ML-r2SCAN meta-GGA predicts that RhZr (P-6m2) has a ħω of the lowest plasmon of 11.8 eV.
ML-r2SCAN meta-GGA predicts that SrCa2TeSe2O12 (R3m) has a highest zone-centre LO frequency of 905 cm⁻¹.
ML-r2SCAN meta-GGA gives Al5Pd (P4/mmm) a smallest eigenvalue of the unscreened plasma frequency tensor of 6.50 eV.
ML-r2SCAN+SOC gives InBS3 (P-1) a SOC-corrected r2SCAN band gap of 1.90 eV.